Machine-learning estimates, not calculations

{"formula": "2H-WSe2", "case": "first-neighbour pair formed by Lu occupying one W site and the I_Se substitutional defect", "xc": "surrogate HSE06", "binding energy for I_Se(+1) + Lu_W(-1) → I_Se–Lu_W(0) [eV]": 0.62}
{"formula": "bixbyite In2O3", "case": "single Mo atom replacing In as a nearest neighbour of Mo at a site normally held by In", "xc": "ML-HSE06", "neutral-state association energy [eV]": -0.67}
{"formula": "zinc-blende GaAs", "sg": "F-43m", "case": "substitutional W on the Ga site as a nearest neighbour of one K atom in an interstitial position", "xc": "ML-estimated HSE06", "binding energy of the neutral pair [eV]": 0.63}
{"formula": "monoclinic HfO2", "case": "nearest-neighbour pair of an interstitial Be atom and the Li interstitial", "xc": "ML-estimated HSE06", "charge-neutral pair binding energy [eV]": 0.47}
{"formula": "bixbyite Sc2O3", "case": "first-neighbour pair formed by a single Sb atom replacing Sc and the Zr_Sc substitutional defect", "xc": "estimated HSE06", "energy released by the reaction Sb_Sc(-2) + Zr_Sc(+1) → Sb_Sc–Zr_Sc(-1) [eV]": 0.8}
{"formula": "diamond-cubic Ge", "sg": "Fd-3m", "case": "complex of Bi in place of one Ge atom and interstitial Fe", "xc": "ML-predicted HSE06", "energy lowering upon pairing, Bi_Ge(+1) + Fe_i(0) → Bi_Ge–Fe_i(+1) [eV]": 0.05}
{"formula": "sapphire (Al2O3)", "case": "substitutional iron on the aluminum sublattice next to an extra, interstitial oxygen atom", "xc": "ML-predicted HSE06", "binding energy (Fermi level at the valence band's top) [eV]": -0.64}
{"formula": "rhombohedral LaAlO3", "case": "As on La's site next to Mg on Al's site", "xc": "surrogate HSE06", "association energy for As_La(+2) + Mg_Al(+1) → As_La–Mg_Al(+3) [eV]": 0.68}